Machine-learning estimates, not calculations

## cubic KBr(100) grown on monoclinic Ta2O5(110)
surrogate r2SCAN+rVV10 results
work of separation (WoS): 0.6 J m-2

## hexagonal Ti2AlC(0001) grown on tetragonal CaWO4(101)
surrogate r2SCAN+rVV10 results
remark: this method failed a lab check: work of separation
work of separation (WoS): 1.77 J m-2